Learned estimates of DFT results for materials that may not exist (not first-principles results):

Rh$_{2}$P on GaN(10$\bar{1}$0) / ML-DFT-r2SCAN / interface energy E$_{int}$ 1.8 J/m^2